Within ML-HSE06 + spin-orbit coupling, an In0.375Ga0.625As0.875Sb0.125/InP heterostructure (substrate: GaAs(110)) (remark: this method failed a lab check) is found to have a valence band step from the second layer to the first layer of 0.63 eV. an In0.0625Al0.9375As0.5P0.5/Al0.375Ga0.625As0.0625P0.9375 heterostructure (substrate: AlP(001)) was studied in ML-HSE06 + spin-orbit coupling (remark: this method failed a lab check), where its valence band step from the second layer to the first layer equals 0.04 eV. Within ML-HSE06 + spin-orbit coupling, an In0.625Ga0.375As0.5625P0.4375/InGaSb (In content 31.25%) heterostructure (substrate: InP(001)) (remark: this method failed a lab check) is found to have a valence band step from the second layer to the first layer of -1.09 eV. Al0.0625Ga0.9375As/In0.0625Al0.625Ga0.3125As0.8125Sb0.1875 on InP(001) was studied in ML-HSE06 + spin-orbit coupling (remark: this method failed a lab check), where its valence band step from the second layer to the first layer equals 0.20 eV. an AlGaSb (Al content 43.75%)/Al0.625Ga0.375As0.4375Sb0.5625 heterostructure (substrate: GaAs(001)) was studied in ML-HSE06 + spin-orbit coupling (remark: this method failed a lab check), where its valence band step from the second layer to the first layer equals 0.53 eV. Within ML-HSE06 + spin-orbit coupling, a HgMgSe (Hg content 31.25%)/In0.9375Al0.0625As0.125P0.875 heterostructure (substrate: InP(001)) (remark: this method failed a lab check) is found to have a valence band step from the second layer to the first layer of -0.60 eV. an In0.5Ga0.5As0.1875P0.8125/InAlP (In content 31.25%) heterostructure (substrate: InAs(110)) was studied in ML-HSE06 + spin-orbit coupling (remark: this method failed a lab check), where its valence band step from the second layer to the first layer equals 0.29 eV. an InGaP (In content 50%)/InAlP (In content 75%) heterostructure (substrate: InP(001)) was studied in ML-HSE06 + spin-orbit coupling (remark: this method failed a lab check), where its valence band step from the second layer to the first layer equals 0.24 eV. Within ML-HSE06 + spin-orbit coupling, an Al0.125Ga0.875As0.5625Sb0.4375/In0.625Al0.3125Ga0.0625As heterostructure (substrate: GaAs(110)) (remark: this method failed a lab check) is found to have a valence band step from the second layer to the first layer of 0.44 eV. Within ML-HSE06 + spin-orbit coupling, an InAs/In0.9375Ga0.0625As0.5625P0.4375 heterostructure (substrate: In0.81Al0.19As(001)) (remark: this method failed a lab check) is found to have a valence band step from the second layer to the first layer of 0.20 eV. an InAsP (P content 93.75%)/In0.75Ga0.25As0.3125P0.6875 heterostructure (substrate: InP(001)) was studied in ML-HSE06 + spin-orbit coupling (remark: this method failed a lab check), where its valence band step from the second layer to the first layer equals -0.15 eV. Within ML-HSE06 + spin-orbit coupling, Zn0.375Cd0.625Se/In0.125Al0.875As0.8125Sb0.1875 on In0.5Al0.5As(110) (remark: this method failed a lab check) is found to have a valence band step from the second layer to the first layer of -0.75 eV. Within ML-HSE06 + spin-orbit coupling, MgS/In0.0625Ga0.9375As0.9375P0.0625 on Ge(110) (remark: this method failed a lab check) is found to have a valence band step from the second layer to the first layer of -2.45 eV. Within ML-HSE06 + spin-orbit coupling, a SiGe (Ge content 84.375%)/GeSn (Sn content 6.25%) heterostructure (substrate: Si(001)) (remark: this method failed a lab check) is found to have a valence band step from the second layer to the first layer of -0.31 eV. a Ge/Zn0.3125Cd0.6875Se0.875Te0.125 heterostructure (substrate: ZnTe(110)) was studied in ML-HSE06 + spin-orbit coupling (remark: this method failed a lab check), where its valence band step from the second layer to the first layer equals 1.32 eV. Within ML-HSE06 + spin-orbit coupling, a GaAs/InAlP (In content 50%) heterostructure (substrate: In0.8125Ga0.1875P(001)) (remark: this method failed a lab check) is found to have a valence band step from the second layer to the first layer of 0.74 eV.